{"formula": "monoclinic BeGaAlTe₄", "sg": "C2", "xc": "ML-r2SCAN", "hole effective mass along the c axis [m_e]": 0.55}
{"formula": "orthorhombic LaPS₃", "sg": "Pna2₁", "xc": "ML-r2SCAN", "hole effective mass along the c axis [m_e]": 1.07}
{"formula": "triclinic Bi₂N₂Se₃", "sg": "P1̄", "xc": "ML-r²SCAN+rVV10", "hole effective mass along the c axis [m_e]": 1.12}
{"formula": "Ga2CS", "sg": "I-42d", "xc": "ML-r2SCAN", "hole effective mass along the c axis [m_e]": 0.64}
{"formula": "trigonal nickel(II) antimonate", "sg": "P3̄1m", "xc": "ML-r2SCAN", "hole effective mass along the c axis [m_e]": 3.2}
{"formula": "orthorhombic Li₂ZnH₄", "sg": "Pnma", "xc": "ML-r2SCAN", "hole effective mass along the c axis [m_e]": 1.43}
{"formula": "monoclinic Al₅As₄P", "sg": "P2₁", "xc": "ML-r²SCAN+rVV10", "hole effective mass along the c axis [m_e]": 0.85}
{"formula": "orthorhombic VOAt₃", "sg": "Pnma", "xc": "ML-r²SCAN+rVV10", "hole effective mass along the c axis [m_e]": 1.83}
{"formula": "VOF3", "sg": "Cmcm", "xc": "ML-r²SCAN+rVV10", "hole effective mass along the c axis [m_e]": 2.47}
{"formula": "orthorhombic arsenic(III) fluoride", "sg": "Imm2", "xc": "ML-r²SCAN+rVV10", "hole effective mass along the c axis [m_e]": 2.43}
{"formula": "BaAl2S4", "sg": "Cccm", "xc": "ML-r²SCAN+rVV10", "hole effective mass along the c axis [m_e]": 2.01}
{"formula": "triclinic Ba₂Mg₂ZnCoN₄", "sg": "P1̄", "xc": "ML-r2SCAN", "hole effective mass along the c axis [m_e]": 4.2}
{"formula": "orthorhombic Ba₅As₂OSe", "sg": "Cmcm", "xc": "ML-r2SCAN", "hole effective mass along the c axis [m_e]": 0.71}
{"formula": "K6(TeO5)(TeO4)", "sg": "P41212", "xc": "ML-r2SCAN", "hole effective mass along the c axis [m_e]": 23.3}
{"formula": "CdFeS2", "sg": "P-4m2", "xc": "ML-r²SCAN+rVV10", "hole effective mass along the c axis [m_e]": 4.1}
{"formula": "orthorhombic NaTl₄Br₅", "sg": "Immm", "xc": "ML-r²SCAN+rVV10", "hole effective mass along the c axis [m_e]": 0.99}
{"formula": "NaFeSeS4", "sg": "P-1", "xc": "ML-r²SCAN+U", "hole effective mass along the c axis [m_e]": 4.6}
{"formula": "tetragonal BaSrGd₂Y₂O₈", "sg": "I4̄", "xc": "ML-r2SCAN", "hole effective mass along the c axis [m_e]": 3.5}
{"formula": "orthorhombic CuAsS₂", "sg": "Pnma", "xc": "ML-r²SCAN+rVV10", "hole effective mass along the c axis [m_e]": 2.70}
{"formula": "triclinic Sr₂ZrSeS₂O", "sg": "P1", "xc": "ML-r2SCAN", "hole effective mass along the c axis [m_e]": 0.87}
{"formula": "TmMoO4Cl", "sg": "C2/m", "xc": "ML-r2SCAN", "hole effective mass along the c axis [m_e]": 0.54}
{"formula": "monoclinic Ca₃Zr₂SnN₆", "sg": "C2/m", "xc": "ML-r2SCAN", "hole effective mass along the c axis [m_e]": 1.40}
{"formula": "hexagonal Cs₂Br₃O₈(BrO₃)", "sg": "P6₃", "xc": "ML-r2SCAN", "hole effective mass along the c axis [m_e]": 7.2}
{"formula": "monoclinic LaCoF₇", "sg": "P2₁/c", "xc": "ML-r²SCAN+U", "hole effective mass along the c axis [m_e]": 20.0}
{"formula": "monoclinic SrY₂Tm₆NiS₁₄", "sg": "P2/c", "xc": "ML-r2SCAN", "hole effective mass along the c axis [m_e]": 1.84}
{"formula": "trigonal BaInP", "sg": "P3m1", "xc": "ML-r²SCAN+rVV10", "hole effective mass along the c axis [m_e]": 0.262}
{"formula": "orthorhombic YCuZrS₄", "sg": "Imma", "xc": "ML-r2SCAN", "hole effective mass along the c axis [m_e]": 0.68}
{"formula": "K2SnSe2S", "sg": "C2/m", "xc": "ML-r²SCAN+rVV10", "hole effective mass along the c axis [m_e]": 2.08}
{"formula": "orthorhombic VAs₄O₁₂", "sg": "Pbcn", "xc": "ML-r²SCAN+U", "hole effective mass along the c axis [m_e]": 13.4}
{"formula": "monoclinic tin(II) tetraborate", "sg": "P2/c", "xc": "ML-r2SCAN", "hole effective mass along the c axis [m_e]": 1.39}
{"formula": "trigonal Cs₂LaTa₆O₃Cl₁₅", "sg": "P3̄1c", "xc": "ML-r²SCAN+rVV10", "hole effective mass along the c axis [m_e]": 6.3}
{"formula": "rhombohedral Cs₃La₃PaS₈", "sg": "R3̄m", "xc": "ML-r²SCAN+rVV10", "hole effective mass along the c axis [m_e]": 20.2}